# A fitted model's guesses for possibly hypothetical materials

Task: estimate the ML-r²SCAN result for Tl2Sn2S7 (C2/m).
Answer: hole mass 1.1 m_e

Task: estimate the ML-r²SCAN+rVV10 result for orthorhombic Sr$_2$MgSb$_2$ (Cmc2$_1$).
Answer: shear modulus 22 GPa

Q: What does ML-r²SCAN give for amorphous Mo45La55 (remark: a learned potential made the glass)?
A: The density is 7.2 g/cm³.

Task: estimate the ML-r²SCAN+rVV10 with HSE06 band edges result for AlGaN$_2$(100) [wurtzite (11-20)] on a Sc$_2$Se$_3$(001) substrate.
Answer: valence offset (film less substrate) -1.1 eV

Q: What does an ML model of a dielectric-dependent hybrid+SOC give for a β-Al$_{0.25}$In$_{0.5}$Ga$_{1.25}$O$_3$/β-Al$_{1.25}$In$_{0.25}$Lu$_{0.5}$O$_3$ heterostructure on β-Al$_{0.25}$In$_{0.25}$Ga$_{1.5}$O$_3$($\bar{2}$01) (remark: this method failed a lab check)?
A: The hole barrier from the first layer into the second is 0.3 eV.

Q: What does ML-r²SCAN give for an isolated Ge solute atom in Cu?
A: The heat of solution from its element is 0.1 eV.

Task: estimate the ML-r²SCAN result for Cs2YUSe4 (P2/m).
Answer: electronic permittivity 6.5

Q: What does ML-r²SCAN give for orthorhombic Pr$_3$Os (Pnma)?
A: The bulk modulus is 48 GPa.

Q: What does ML-r²SCAN+rVV10 give for orthorhombic Be$_3$Te$_2$S (Imm2) (temperature: 300)?
A: The mean lattice thermal conductivity with one isotope of each element at 300 K by the Boltzmann equation in r2SCAN is 48 W/(m K).

Task: estimate the ML-r²SCAN result for the (100) surface of triclinic Cu$_8$Zn$_3$Si (P1).
Answer: adsorption energy of CO by r2SCAN -0.8 eV

Task: estimate the ML-r²SCAN+rVV10 result for glassy As$_8$Ge$_6$Se$_{86}$ (remark: a learned potential made the glass).
Answer: density 4.2 g/cm³

Q: What does ML-r²SCAN+rVV10 give for glassy Al$_{0.71}$La$_{0.29}$O$_{0.766}$N$_{0.49}$ (remark: a learned potential made the glass)?
A: The Young's modulus is 127 GPa.

Q: What does ML-r²SCAN give for a neutral N vacancy in tetragonal NiHf$_2$N$_2$ (I4/mmm) (N-rich growth conditions)?
A: The formation energy is 3.6 eV.

Task: estimate the ML-r²SCAN result for the (101) surface of orthorhombic YCoGa (Pnma).
Answer: surface energy 1.2 J/m2

Task: estimate the ML-r²SCAN+rVV10 result for monoclinic C$_{14}$H$_{16}$F$_3$ZrO$_2$ (C2/c).
Answer: electron effective mass 13 m_e

Task: estimate the ML-r²SCAN result for the (010) surface of monoclinic Sc$_2$Se$_2$S (C2/m) (from the bulk band edges).
Answer: ionization potential 5.5 eV

Q: What does ML-r²SCAN give for Lu3Y on amorphous HfSiO4 (remark: a learned potential made the glass)?
A: The unrelaxed work of separation is 3.6 J/m².

Task: estimate the ML-r²SCAN+rVV10 with HSE06 band edges result for P-3m1 MgBe2N2(0001) on R-3m RbYS2(0001).
Answer: valence offset (film less substrate) -3.2 eV

Q: What does ML-PBEsol give for Zn2MoSiN4 (Pm)?
A: The resistivity at 300 K is 45 μΩ cm.

Task: estimate the ML-HSE06 result for a neutral O vacancy in monoclinic Na$_2$GaAlO$_4$ (Pc) (O-rich growth conditions).
Answer: formation energy 5.0 eV

Task: estimate the ML-r²SCAN result for a film of crystalline Pt on SiO$_2$ (remark: a learned potential made the glass).
Answer: unrelaxed work of separation 0.4 J/m²

Q: What does ML-r²SCAN give for the (101) surface of tetragonal BaCo$_2$ (I4$_1$/amd)?
A: The work function is 2.0 eV.

Q: What does ML-r²SCAN give for LaNi2Ag2 (I4/mmm)?
A: The plasma frequency is 4.0 eV.

Q: What does ML-r²SCAN give for a ZrVSi contact on Ga$_2$AsSb(110)?
A: The interface energy is 0.4 J/m².

Task: estimate the ML-r²SCAN result for orthorhombic NaCaAsO$_4$ (Pnma).
Answer: electron effective mass 0.5 m_e

Task: estimate the ML-r²SCAN+rVV10 result for triclinic Mg$_4$(NO$_3$)(OH)$_5$F$_2$ (P1).
Answer: predicted band gap 3.6 eV

Q: What does ML-r²SCAN give for the (010) surface of orthorhombic RbSb (P2$_1$2$_1$2$_1$)?
A: The surface energy is 0.2 J/m2.

Task: estimate the ML-r²SCAN result for tetragonal Se$_2$S (P4$_3$2$_1$2).
Answer: mean lattice thermal conductivity with one isotope of each element at 300 K by the Boltzmann equation in r2SCAN 1.1 W/(m K)

Q: What does ML-r²SCAN+rVV10 with HSE06 band edges give for the interface between Cu(001) and LiTaO$_3$(10$\bar{1}$0)?
A: The electron barrier is 1.3 eV.

Q: What does ML-r²SCAN give for F2InPr (P4/mmm)?
A: The bulk modulus is 54 GPa.

Q: What does ML-r²SCAN give for rhombohedral Ba$_2$Mg$_3$Ga (R$\bar{3}$m)?
A: The shear modulus is 16 GPa.

Q: What does an ML model of the study of a defect (r²SCAN, against HSE06's band edges) give for a H interstitial defect in orthorhombic MgSiAsP (I2$_1$2$_1$2$_1$) (remark: further charges may be stable)?
A: The defect's formation energy in mid-gap, under the growth that favours it is 1.4 eV.